The room-temperature ML-estimated band gap for CsSn0.07Ge0.93Br3 is approximately 2.3 electron volts. The ML-estimated band gap of Mg2.7Zn0.3BN3 is generally given as 3.06 eV.